Estimates for ideal, clean interfaces

Task: estimate the surrogate r2SCAN+rVV10 result for the gallium (010)–lithium metasilicate (100) (lithium metasilicate type) interface (remark: this method failed a lab check: a work of adhesion's change between two substrates).
Answer: separation work 0.28 J/m2

Q: What does surrogate r2SCAN+rVV10 give for the TiGa$_3$ (101)/tungsten disulfide (0001) interface (remark: this method failed a lab check: work of separation)?
A: The ideal work of separation (W$_{sep}$) is 0.47 J/m2.

Q: What does surrogate r2SCAN+rVV10 give for P-6m2 ZrTe(10-10) on I-42d AgGaTe2(101) (remark: this method failed a lab check: work of separation)?
A: The ideal work of separation (W$_{sep}$) is 0.31 J/m2.

Task: estimate the surrogate r2SCAN+rVV10 result for the V$_3$B$_4$ (001)/copper dialuminide (211) interface.
Answer: ideal work of separation (W$_{sep}$) 3.98 J/m2